According to ML-r2SCAN, trigonal MgZrV2O8 (space group P-3m1, #164) has an effective mass of holes in the a–b plane of 2.1 m_0.

According to ML-r2SCAN, hexagonal CrGaCl6O18 (space group P63, #173) has an effective mass of holes in the a–b plane of 41 m_0.

According to ML-r2SCAN+rVV10, Y3Ag3ZrS8 (space group R-3m) has an effective mass of holes in the a–b plane of 0.8 m_0.

At the ML-r2SCAN+rVV10 level, rhombohedral HgAl2Se4 (space group R-3m, #166) shows an effective mass of holes in the a–b plane of 0.7 m_0.

At the ML-r2SCAN+rVV10 level, rhombohedral KTlLi2H6 (space group R3, #146) shows an effective mass of holes in the a–b plane of 1.3 m_0.

At the ML-r2SCAN level, rhombohedral Na2Ca3V2Hg3O12 (space group R-3c, #167) shows an effective mass of holes in the a–b plane of 3 m_0.

At the ML-r2SCAN+U+rVV10 level, rhombohedral Rb3DyCl6 (space group R-3c, #167) shows an effective mass of holes in the a–b plane of 9 m_0.

At the ML-r2SCAN level, tetragonal KU3BiWSeO17 (space group I41/a, #88) shows an effective mass of holes in the a–b plane of 6 m_0.

According to ML-r2SCAN+rVV10, rhombohedral BiAgSe2 (space group R-3m, #166) has an effective mass of holes in the a–b plane of 0.28 m_0.

At the ML-r2SCAN level, hexagonal Cs6MnSe4 (space group P63mc, #186) shows an effective mass of holes in the a–b plane of 13 m_0.

At the ML-r2SCAN+U+rVV10 level, hexagonal NH4MnI3 (space group P63, #173) shows an effective mass of holes in the a–b plane of 2.4 m_0.

At the ML-r2SCAN+U level, trigonal EuFeSO6 (space group P-31c, #163) shows an effective mass of holes in the a–b plane of 5 m_0.

At the ML-r2SCAN level, tetragonal CsNa2HgH5 (space group I4/mcm, #140) shows an effective mass of holes in the a–b plane of 1.1 m_0.

At the ML-r2SCAN level, ZnCdO2 (space group R-3m) shows an effective mass of holes in the a–b plane of 1.4 m_0.

At the ML-r2SCAN+rVV10 level, trigonal Ba6N3ClF2 (space group P-3m1, #164) shows an effective mass of holes in the a–b plane of 2.7 m_0.

According to ML-r2SCAN, Ca3Cr2O6 (space group I4/mmm) has an effective mass of holes in the a–b plane of 2.0 m_0.